Estimates for ideal, clean interfaces

cubic ScAs(100) on top of cubic VFeSb(100) by ML-predicted r²SCAN+rVV10 (remark: this method failed a lab check: work of separation) → work per unit area to separate the interface into two free surfaces 2.65 J/m²
Fm-3m VN(100) on I41/amd Sn(101) by ML-predicted r²SCAN+rVV10 → work per unit area to separate the interface into two free surfaces 0.91 J/m²
interface between La(001) and CaMoO4(001) (scheelite type) by ML-predicted r²SCAN+rVV10 (remark: this method failed a lab check: a work of adhesion's change between two substrates) → reversible work per unit area to separate the interface into two free surfaces 1.59 J/m²
Imma BaAg2(011) on Fm-3m Co(111) by ML-predicted r²SCAN+rVV10 → work per unit area to separate the interface into two free surfaces 1.92 J/m²
hexagonal MoC(11-20) on top of tetragonal Mo5Si3(100) by ML-predicted r²SCAN+rVV10 → work per unit area to separate the interface into two free surfaces 4.33 J/m²
R-3m Ca2Pt3O8(0001) on P63/mmc MoTe2(0001) by ML-predicted r²SCAN+rVV10 → work per unit area to separate the interface into two free surfaces 0.45 J/m²
TaN(10-11) [P-62m] on top of cubic Cs2SnCl6(100) by ML-predicted r²SCAN+rVV10 (remark: this method failed a lab check: work of separation) → work per unit area to separate the interface into two free surfaces 0.43 J/m²
Fm-3m K2Pt(110) on I-42d ZnSnSb2(110) by ML-predicted r²SCAN+rVV10 → work per unit area to separate the interface into two free surfaces 1.04 J/m²
tetragonal FePt(001) on top of orthorhombic PtGe2(010) by ML-predicted r²SCAN+rVV10 → work per unit area to separate the interface into two free surfaces 3.28 J/m²
orthorhombic MgB4(101) on top of rhombohedral Sr3V2O8(01-12) by ML-predicted r²SCAN+rVV10 → work per unit area to separate the interface into two free surfaces 1.36 J/m²
trigonal SiO2(01-11) on top of orthorhombic KAuO2(001) by ML-predicted r²SCAN+rVV10 → work per unit area to separate the interface into two free surfaces 0.79 J/m²
P63/mmc Er(10-11) on P42/mnm TiO2(110) by ML-predicted r²SCAN+rVV10 (remark: this method failed a lab check: work of separation) → work per unit area to separate the interface into two free surfaces 3.41 J/m²
P42/mnm GeO2(100) on F-43m CdSe(100) by ML-predicted r²SCAN+rVV10 → work per unit area to separate the interface into two free surfaces 0.49 J/m²
trigonal HfSe2(0001) on top of orthorhombic InGaN2(010) [wurtzite (10-10)] by ML-predicted r²SCAN+rVV10 → work per unit area to separate the interface into two free surfaces 0.53 J/m²
hexagonal Ni3N(0001) on top of hexagonal YSi2(11-20) by ML-predicted r²SCAN+rVV10 → work per unit area to separate the interface into two free surfaces 3.74 J/m²
cubic Nb3Au(110) on top of TaN(10-10) [P-6m2] by ML-predicted r²SCAN+rVV10 → work per unit area to separate the interface into two free surfaces 4.07 J/m²